Machine-learning estimates, not calculations

Calculations on a Zr(0001) coating on TaC(001) (rock salt type) with estimated r2SCAN+rVV10 (remark: this method has passed no lab check, and failed one on pairs that react) yield a work of separation W_sep of 3.45 J/m^2.
With estimated r2SCAN+rVV10, we obtain for a Hf2Si(211) [I4/mcm]/Ni2B(110) [I4/mcm] junction a work of separation W_sep of 4.62 J/m^2.
Calculations on a Sm2O2S(0001) [P-3m1]/SbI3(0001) [R-3] junction with estimated r2SCAN+rVV10 yield a work of separation W_sep of 0.34 J/m^2.
With estimated r2SCAN+rVV10, we obtain for a Ti(0001) coating on NaF(001) (rock salt type) (remark: this method failed a lab check: a work of adhesion's change between two substrates) a work of separation W_sep of 0.62 J/m^2.
With estimated r2SCAN+rVV10, we obtain for an AuSn(0001) [P63/mmc]/TlI(001) [Cmcm] junction (remark: this method failed a lab check: work of separation) a work of separation W_sep of 0.71 J/m^2.
Calculations on a Sr(001) coating on V-terminated SrVO3(001) (cubic perovskite type) with estimated r2SCAN+rVV10 (remark: this method has passed no lab check, and failed one on pairs that react) yield a work of separation W_sep of 2.47 J/m^2.
Calculations on P4/mmm NbIr(100) on Pm-3n Nb3Te(111) with estimated r2SCAN+rVV10 yield a work of separation W_sep of 5.26 J/m^2.
Calculations on Cmcm ScSi(010) on I-42d AgInSe2(101) with estimated r2SCAN+rVV10 (remark: this method failed a lab check: work of separation) yield a work of separation W_sep of 1.43 J/m^2.
With estimated r2SCAN+rVV10, we obtain for a LaMg(100) [Pm-3m]/MoB2(10-14) [R-3m] junction a work of separation W_sep of 2.74 J/m^2.
Calculations on Pm-3m NbRh3(100) on Pm-3m TiRe(111) with estimated r2SCAN+rVV10 yield a work of separation W_sep of 5.07 J/m^2.
Calculations on a Ti2GaN(0001) [P63/mmc]/TiC(100) [Fm-3m] junction with estimated r2SCAN+rVV10 yield a work of separation W_sep of 4.29 J/m^2.
With estimated r2SCAN+rVV10, we obtain for P-31m Ta2N(0001) on P63/mmc MoS2(0001) (remark: this method failed a lab check: work of separation) a work of separation W_sep of 2.8 J/m^2.